A fitted model's guesses for real and hypothetical materials (not simulated directly)

film of Ni (001) on TaN-terminated Ta2N (10−11) by ML-r2SCAN+rVV10 (remark: this method failed a lab check) => work of separation (WoS) 3.62 J m-2
Sc5Fe2Bi [P4/mmm] by ML-r²SCAN => K_0 68 GPa
TiTa(PO4)3 [I-42d] by ML-r²SCAN => formation energy -2.74 eV/atom
junction between AgSbO3 and KTa0.5Sb0.5O3 (substrate: PbTiO3(001)) by an ML model of a dielectric-dependent hybrid + spin-orbit coupling (remark: this method failed a lab check) => valence band offset ΔE_v (positive if lower in KTa0.5Sb0.5O3) 1.11 eV
LuV11Ge7 [P3], V and Ge on each other's sites, charge: 0 by ML-r²SCAN => E_f (close antisite pair) 2.07 eV
film of Pd (111) on KBr (110) by ML-r2SCAN+rVV10 with HSE06 band edges => n-type Schottky barrier 2.54 eV
Na4CaAs2 [R-3m] by ML-r2SCAN+rVV10 => rigidity modulus 20.2 GPa
MgNiIrZn [F-43m], (100) surface by ML-RPBE => CO adsorption energy using the revised PBE functional of Hammer, Hansen and Nørskov -2.11 eV
Ta3La3RuAlGe4 [R3m], (0001) surface by ML-RPBE => ΔE_S (RPBE) -2.66 eV
Y4PSe [Fd-3m], P–Se exchange defect, charge: 0 by ML-r²SCAN => E_f (close antisite pair) 0.21 eV
CsNiH3 [Pm-3m] by ML-r2SCAN+U (remark: without LO-TO splitting) => highest phonon wavenumber at q = 0 (without LO–TO splitting) 1351 1/cm
LaTaO4 [P2/c], point defect V_O by ML-DD-RSH-CAM (remark: further charges may be stable) => (0/-) level relative to the valence band maximum 5.89 eV